# Properties predicted by machine learning for known or invented materials

With ML-r2SCAN with HSE06 band edges, we obtain for Mg on Cu's site in CuAlS2 (space group P-4m2) (in the growth that favours it most) (remark: further charges may be stable) a formation energy for EF in the middle of the band gap of 0.83 eV.

Calculations on the single-layer SnO/Nb (100) interface with ML-r2SCAN+rVV10 with HSE06 band edges (remark: this method failed a lab check) yield an Ec − EF at the interface of 1.91 eV.

With ML-r2SCAN and HSE06, we obtain for Cs2NaAlF6 (space group P21) a static εr of 6.7.

Calculations on Wᵢ in O₄SrW (space group I4₁/a, no. 88) with ML-r2SCAN with HSE06 band edges (remark: further charges may be stable) yield a (0/+1) defect level above the top of the valence band of 4.11 eV.

Calculations on Sn₂VZn(111) surface (space group P4/mmm, no. 123) with ML-r2SCAN+rVV10 yield a work function of 4.30 eV.

With ML-r2SCAN with hybrid band edges, we obtain for amorphous Zn0.5Sc0.5O1.07N0.12 on 4H-SiC (remark: a learned potential made the glass; this method failed a lab check) a conduction band offset (barrier for electrons) of -0.52 eV.

With ML-r2SCAN+rVV10 with HSE06 band edges, we obtain for Hᵢ in HgMgSe₄Zn₂ (space group I4̄2m, no. 121) (in the growth that favours it most) (remark: further charges may be stable) a formation energy for EF in the middle of the band gap of 1.42 eV.

With ML-DFT-r2SCAN, we obtain for AlBiHg₆ (space group Amm2, no. 38) a formation energy from the elements of 0.06 eV/atom.

Calculations on Al₂O₃ covered by BeNb with ML-DFT-r2SCAN (remark: a learned potential made the glass) yield an ideal work of separation with unrelaxed surfaces of 2.69 J/m².

With ML-DFT-r2SCAN, we obtain for Bi₂FeTb₆(101̄0) surface (space group P6̄2m, no. 189) a γ_surf of 0.85 J/m².

With ML-DFT-r2SCAN, we obtain for ordered In₀.₅Ga₀.₅S(0001) surface (space group R32, no. 155) an ionisation energy of 5.40 eV.

With ML-r2SCAN+rVV10 with HSE06 band edges, we obtain for the single-layer SnSe/NiSi₂ (111) interface (remark: this method failed a lab check) an Ec − EF at the interface of 0.82 eV.

With ML-DFT-r2SCAN, we obtain for La₂Pb₅S₈ (space group C2/m, no. 12) a predicted band gap Eg of 1.68 eV.

With ML-DFT-r2SCAN, we obtain for Bi2ScSbO4(TeO3)2 (space group P-1) a formation energy from the elements of -1.66 eV/atom.

Calculations on amorphous aluminum scandium oxide (Sc/(Al+Sc) = 0.42) with ML-r2SCAN with HSE06's shift (remark: a learned potential made the glass; this method failed a lab check) yield a predicted Tauc gap of 5.78 eV.

With ML-r2SCAN+rVV10, we obtain for Mg₂MnSe₃ (space group Cc, no. 9) a compression modulus of 52 GPa.